crystal  functional  remark  elastic modulus (E) [GPa]
Zr-Ge-O-N glass (cation ratio Zr:Ge = 90:10, N/(N+O) = 0.47)  ML-r2SCAN+rVV10  a learned potential made the glass  147